These calculated values have been blurred a little, so none is exact

A N_O-Sr_Hf pair in hafnium oxide [Pca21] was studied in approximate DFT-HSE06, where its binding energy for N_O[+2] + Sr_Hf[-2] ⇌ (N_O-Sr_Hf)[0] (> 0 is attractive) equals 0.81 eV.

Within approximate DFT-HSE06, a B_Al-Li_Al pair in wurtzite aluminum nitride (remark: the host may rearrange around B_Al–Li_Al(+2); the host may rearrange around B_Al–Li_Al(+1)) is found to have a double donor level (+1/+2) below Ec of 5.42 eV.

A B_Ge-C_Si pair in zinc-blende SiGe (chemically ordered alloy) was studied in approximate DFT-HSE06 (remark: B_Ge–C_Si(-1) can rearrange into a lower defect; C_Si(0) can rearrange into a lower defect), where its binding energy for B_Ge[-1] + C_Si[0] ⇌ (B_Ge-C_Si)[-1] (> 0 is attractive) equals -0.82 eV.

Within approximate DFT-HSE06, the Al–vacancy pair moving on the Zr sublattice in monoclinic zirconia [P21/c] (charge state -5) (remark: The guest and the vacancy have formal charges of one sign, so they may repel, and be kept together only by the definition) is found to have a migration barrier along [0 0 1] of 1.68 eV.

A Ge_Si-Si_i pair in silicon-I was studied in approximate DFT-HSE06, where its binding energy for Fermi energy at the conduction band edge (> 0 is attractive) equals -0.21 eV.

Within approximate DFT-HSE06, La on Hf's site next to Sr on Hf's site in HfZrO4 [Pc] (an ordered alloy) is found to have a binding energy for neutral defects (> 0 is attractive) of 0.3 eV.

A Se_As-Va_Ga pair in ZB gallium arsenide was studied in approximate DFT-HSE06 (remark: v_Ga can rearrange into a lower defect), where its binding energy for Fermi energy at the conduction band edge (> 0 is attractive) equals 1.55 eV.

Within approximate DFT-HSE06, Hf on Ge's site next to a vacancy of O in alpha-quartz GeO2 [P3121] is found to have a binding energy for Fermi energy at mid-gap (> 0 is attractive) of 0.43 eV.

Within approximate DFT-HSE06, a Ca_Ga-Sn_Ga pair in wurtzite gallium nitride [P63mc] is found to have a binding energy for Ca_Ga[0] + Sn_Ga[+1] ⇌ (Ca_Ga-Sn_Ga)[+1] (> 0 is attractive) of 0.13 eV.

Within approximate DFT-HSE06, a Zr_Si-O_i pair in α-quartz silica is found to have a donor level (0/+1) above Ev of 1.8 eV.

Within approximate DFT-HSE06, a Mg_Si-Mg_Si pair in 4H-silicon carbide (remark: Mg_Si–Mg_Si(-4) may not be converged; Mg_Si–Mg_Si can rearrange into a lower defect) is found to have a binding energy for Fermi energy at the conduction band edge (> 0 is attractive) of -1.72 eV.

Within approximate DFT-r2SCAN, the Na–vacancy pair moving on the Ca sublattice in fluorite-type calcium fluoride [Fm-3m] (charge state -3) (remark: The guest and the vacancy have formal charges of one sign, so they may repel, and be kept together only by the definition) is found to have a ΔEm for 3D migration of 2.2 eV.

The Ti–vacancy pair moving on the In sublattice in zinc-blende indium phosphide [F-43m] (charge state -2) was studied in approximate DFT-r2SCAN, where its ΔEm for 3D migration equals 1.47 eV.

Si on B's site next to a vacancy of N in BN [F-43m] was studied in approximate DFT-HSE06, where its double acceptor level (-2/-1) above Ev equals 4.57 eV.

An Al_Ga-Al_Ga pair in monoclinic gallium oxide was studied in approximate DFT-HSE06, where its binding energy for Fermi energy at mid-gap (> 0 is attractive) equals 0.03 eV.

A Ca_Al-Ge_Al pair in α-alumina was studied in approximate DFT-HSE06, where its binding energy for Ca_Al[+1] + Ge_Al[+1] ⇌ (Ca_Al-Ge_Al)[+2] (> 0 is attractive) equals 0.14 eV.

Al on In's site next to N on O's site in bixbyite In2O3 [Ia-3] was studied in approximate DFT-HSE06, where its donor level (0/+1) above Ev equals 1.93 eV.

Within approximate DFT-HSE06, Mg on Si's site next to P on Si's site in β-Si3N4 [P63/m] is found to have a transition level (-3/-1) below Ec of 1.2 eV.

Within approximate DFT-HSE06, a Be_C-P_C pair in cubic diamond (carbon) is found to have an acceptor level (-1/0) below Ec of 3.82 eV.

A N_O-Va_O pair in IGZO [P2/m] (chemically ordered alloy) was studied in approximate DFT-HSE06, where its double donor level (+1/+2) above Ev equals 1.06 eV.